However they are worded, all statements below give machine-learned estimates of the named method's results, not calculations or measurements. Some random noise has been added.

The best-site segregation energy obtained with ML-r2SCAN for an interstitial Li atom at the interface of ZrCr2 on Si(001) (remark: an idealized interface) is -1.11 eV.
For Te on a host lattice site at the YGa6/Ge(001) interface (remark: an idealized interface), the best-site segregation energy (interface minus semiconductor interior) expected from ML-r2SCAN is -1.3 eV.
According to ML-r2SCAN, the segregation energy (final minus initial energy as the dopant leaves the semiconductor interior for the best interface site) for As occupying one Si site at an interface site in the PdSn/Si(111) stack (remark: an idealized interface) equals -0.6 eV.
ML-r2SCAN interfacial segregation energy for substitutional S on the Si site at the interface of Si(110) with an overlayer of Sr (remark: an idealized interface): -3.4 eV.
For the interfacial segregation energy of one Ni atom in an interstitial position at an interface site in the LaB6/Si(111) stack (remark: an idealized interface), ML-r2SCAN yields -1.2 eV.
